Surrogate-model predictions (not calculations)

ML-HSE06 + spin-orbit coupling predicts that the junction between In₀.₉₃₇₅Ga₀.₀₆₂₅As₀.₅P₀.₅ and HgₓZn₁₋ₓSe (x = 0.3125), (001) orientation, at the in-plane lattice constant of InAs (remark: this method failed a lab check) has a VBO (first layer − the second layer) of 0.22 eV.